# ML estimates

Formula; Space group; Functional; Cohesive energy including spin-orbit coupling [eV atom⁻¹]
V₅Ge₃O; P6₃/mcm; ML-DFT (r2SCAN); 4.84
Co₅OAu₄; Pmmm; ML-DFT (r2SCAN); 4.06
W₃Sn₂S₄; P6̄m2; ML-r2SCAN+rVV10; 5.21
hafnium tetrafluoride; I4/mmm; ML-r2SCAN+rVV10; 6.02
Sc8Zn2Ga2Pd5Pt4; P63/mmc; ML-DFT (r2SCAN); 4.87
Rb₃WO₄F; Pnma; ML-DFT (r2SCAN); 4.96
Cr2NiPd12Pt; Cmcm; ML-DFT (r2SCAN); 4.22
IrAu₂Li₈; Immm; ML-DFT (r2SCAN); 2.75